Approximate values from a learned model for possibly hypothetical materials.

Within ML-r2SCAN+U and HSE06, Rb6FeMoBr10 (space group #139) is found to have a maximum polar-mode LO frequency ωLO of 230 1/cm.